* Gd$_4$NiCo (space group No. 11): ML-r2SCAN plasma frequency 2.1 eV
* Ho$_2$P (space group No. 139): ML-r2SCAN+rVV10 plasma frequency 3.2 eV
* Ti$_8$AlGaGe$_8$Bi$_4$ (space group No. 160): ML-r2SCAN plasma frequency 2.5 eV
* Y2Sc3Al3ZnCu3 (space group I4/mmm): ML-r2SCAN plasma frequency 3.0 eV
* CaZnIn2Cu15Sn3 (space group Amm2): an ML model of the bands' velocities (r2SCAN, with PBEsol's spin-orbit correction) plasma energy in r2SCAN 4.3 eV
* Y$_4$Zn$_6$Ga$_2$Ag$_3$Pt$_{12}$ (space group No. 1): ML-r2SCAN plasma frequency 3.5 eV
* SrSi$_3$SbP (space group No. 164): ML-r2SCAN, from the Fermi surface mean plasma frequency 1.1 eV
* ZrTi2Se4 (space group C2/m): ML-r2SCAN plasma frequency 1.7 eV
* Mn$_2$Co$_3$Bi$_2$P$_2$ (space group No. 44): ML-r2SCAN plasma frequency 2.6 eV
* Si5Al2C3 (space group R-3m): ML-r2SCAN plasma frequency 2.9 eV
* Ir$_7$Pd$_2$Ga$_2$ (space group No. 12): ML-r2SCAN plasma frequency 3.5 eV
* IrGa (space group I4/mmm): ML-r2SCAN plasma frequency 5.4 eV
* Sc5RuGa2 (space group Pbam): ML-r2SCAN plasma frequency 2.1 eV
* Hf$_2$VAuC (space group No. 123): ML-r2SCAN plasma frequency 2.7 eV
* La$_{10}$Ge$_3$As$_3$ (space group No. 189): ML-r2SCAN plasma frequency 1.8 eV
* La$_3$Zr$_5$Mn$_2$N$_9$ (space group No. 127): ML-r2SCAN plasma frequency 2.1 eV
* La$_4$Bi$_2$Sb (space group No. 122): ML-r2SCAN plasma frequency 1.6 eV
* Mg$_2$Al$_8$Zn$_3$Cd (space group No. 83): ML-r2SCAN plasma frequency 7.9 eV
* ordered Hf$_{0.5}$Zr$_{0.5}$Pd (space group No. 225): ML-r2SCAN plasma frequency 5.3 eV
* CuAuSbTe (space group No. 166): ML-r2SCAN plasma frequency 4.8 eV
* ScIr$_6$Si$_4$ (space group No. 187): ML-r2SCAN plasma frequency 2.8 eV
* La$_2$Mg$_3$Cu$_8$Ge$_6$ (space group No. 6): ML-r2SCAN plasma frequency 3.4 eV
* Mg$_6$Ni$_3$Si (space group No. 11): ML-r2SCAN plasma frequency 3.5 eV
* Pa$_4$Zr$_5$C$_9$ (space group No. 12): ML-r2SCAN, from the Fermi surface mean plasma frequency 3.2 eV